These notes report only estimates from a machine-learned model of what the named methods would give, not calculations or measurements. Some random noise has been added.

Note on NiAl(110) on Ni2Si(210) (Co2Si structure) with 13.7 Cl atoms per square nanometre where the two meet (remark: not checked against measurements): work of separation with estimated r2SCAN is about 0.90 J/m².
With the estimated HSE06 functional, the defect-defect binding energy for a complex of an interstitial C atom and the O_i defect at nearest-neighbour separation in BAs (remark: all defects neutral) works out to 1.66 eV.
Estimated segregation energy for an interface between NbS (relaxed from COD 1539266) and Si(001) containing an interstitial Mn atom (remark: an idealized interface) (estimated r2SCAN): -1.72 eV.
In this work, the defect binding energy (pair and separate parts all uncharged, positive means bound) for the As-on-O substitution in the first coordination shell of a single Zr interstitial in quartz-type GeO2 at the estimated HSE06 level is 2.25 eV.
Estimated r2SCAN predicts the film-substrate work of separation (including relaxation, with the impurity remaining on the surface where it is more stable) for N-ended ε-TaN-type TaN(11-21) covered first with a sheet density of 2.9e14 S atoms per cm² and then with NiAl(110) (remark: not checked against measurements) to be 0.9 J/m2.
Here the minimum segregation energy (interface minus semiconductor interior, at the most favourable site) for one S atom in place of a host Si atom sitting between the Zr2Si film and the SiGe(110) surface (remark: an idealized interface) is given by estimated r2SCAN as -3.23 eV.
For the work of separation after relaxation for the In(101)/LaGaO3(120) (orthorhombic perovskite structure) junction incorporating F at an areal density of 13.5 nm^-2 (remark: not checked against measurements), the estimated r2SCAN value is about 1.35 J/m2.
Evaluating the pairing energy (isolated neutral defects minus neutral pair, positive if bound) for a defect pair in Cu2O (Pn-3m) with an interstitial Au atom next to Cd substituting for Cu with estimated HSE06 gives about 1.8 eV.
When the Te2As2V cluster in Ge (Fd-3m) (remark: all defects neutral) is treated with estimated HSE06, the overall binding energy is 7.62 eV.
Turning to Pd(001)/ZrO2(-111) (baddeleyite structure) with F impurities at 1.1e15 cm⁻² between film and substrate (remark: this method failed a lab check: a work of adhesion's change between two substrates), the estimated r2SCAN+rVV10 relaxed separation work (lower of the values for leaving the impurity on the film or on the substrate) amounts to about 1.7 J/m2.
The estimated HSE06 pair dissociation energy (energy needed to split the neutral pair into isolated neutral defects) for F substituting for Se directly beside substitutional Sn on the Mo site in monolayer MoSe2 is 1.6 eV.
The estimated HSE06 result for the pair binding energy of SiGe containing the B_Ge substitutional defect and one Co atom in place of a host Ge atom as nearest neighbours (remark: all defects neutral) is 0.19 eV.
The estimated HSE06 functional places the incremental interstitial binding energy for a vacant site bordered by one Zn in substitutional positions in silicon after capturing a single Mn interstitial (remark: all defects neutral) at about 2.8 eV.
In estimated r2SCAN, the segregation energy per atom (most stable interface position minus a position inside the semiconductor) associated with the WSi2/SiGe(110) interface with C on a host lattice site (remark: an idealized interface) is about -1.04 eV.
The short answer is that the estimated HSE06 full dissociation energy (cost of separating the cluster into a vacancy and individual dopants, all neutral) for a vacancy whose nearest neighbours include four P in germanium is 5.86 eV.
The association energy (energy released on pairing, with all species neutral) obtained with estimated HSE06 for the Zn interstitial with substitutional C on the Hf site as its nearest neighbour in HfSiO4 is 4.2 eV.
For the binding energy (drop in energy from two distant neutral defects to one neutral pair) for the first-neighbour pair formed by one F atom in place of a host O atom and an empty Si lattice site in HfSiO4 (I41/amd), the estimated HSE06 value is about 5.79 eV.
